Mg2Nb7In (space group I-4m2) by ML-r2SCAN => RMS Fermi velocity 2.79 ×10⁵ m/s
RuAgGa (space group P4/nmm) by ML-r2SCAN => RMS Fermi velocity 5.22 ×10⁵ m/s
Rh4MgBa5 (space group P4/mmm) by ML-r2SCAN => RMS Fermi velocity 4.25 ×10⁵ m/s
NiRh2Pt6 (space group C2/m) by ML-r2SCAN => RMS Fermi velocity 3.63 ×10⁵ m/s
CuRuAlGe (space group F-43m) by ML-r2SCAN => RMS Fermi velocity 6.95 ×10⁵ m/s
La3Mg3In2Ga4Au12 (space group R-3m) by ML-r2SCAN => RMS Fermi velocity 5.94 ×10⁵ m/s
Sr2Ru4SnSb3 (space group P-4m2) by ML-r2SCAN => RMS Fermi velocity 3.69 ×10⁵ m/s
TbGdZr4As2 (space group P21) by ML-r2SCAN => RMS Fermi velocity 2.05 ×10⁵ m/s
Ca3Ni6Al2 (space group Im-3m) by ML-r2SCAN => RMS Fermi velocity 2.81 ×10⁵ m/s
Ca4PdRh2Au (space group P-1) by ML-r2SCAN => RMS Fermi velocity 4.97 ×10⁵ m/s
YAgZnSn2 (space group P4/mmm) by ML-r2SCAN => RMS Fermi velocity 7.55 ×10⁵ m/s
Sc4IrZn2Au (space group R-3m) by ML-r2SCAN => RMS Fermi velocity 4.42 ×10⁵ m/s
YZr2S2 (space group R-3m) by ML-r2SCAN => RMS Fermi velocity 4.09 ×10⁵ m/s
ScCoGa4 (space group Cmcm) by ML-r2SCAN => RMS Fermi velocity 5.95 ×10⁵ m/s
LaMg2Al (space group P4/mmm) by ML-r2SCAN => RMS Fermi velocity 5.41 ×10⁵ m/s
Mg4Zr3TaTi8O19 (space group P4mm) by ML-r2SCAN => RMS Fermi velocity 2.60 ×10⁵ m/s
Sr2MgIn4Cu2Pb2 (space group P-3m1) by ML-r2SCAN => RMS Fermi velocity 7.40 ×10⁵ m/s
SrPtSi (space group P213) by ML-r2SCAN => RMS Fermi velocity 6.22 ×10⁵ m/s
SrYAl2Cu4 (space group F-43m) by ML-r2SCAN => RMS Fermi velocity 5.59 ×10⁵ m/s
Cu5Pd4Ga (space group P4/mmm) by ML-r2SCAN => RMS Fermi velocity 7.24 ×10⁵ m/s
Nb3MoFe2 (space group Cmmm) by ML-r2SCAN => RMS Fermi velocity 3.43 ×10⁵ m/s
ThP2 (space group Pnma) by ML-r2SCAN => RMS Fermi velocity 2.99 ×10⁵ m/s
NbCuRhNi (space group I4mm) by ML-r2SCAN => RMS Fermi velocity 4.62 ×10⁵ m/s
Sr4IrMg (space group C2/c) by ML-r2SCAN => RMS Fermi velocity 3.42 ×10⁵ m/s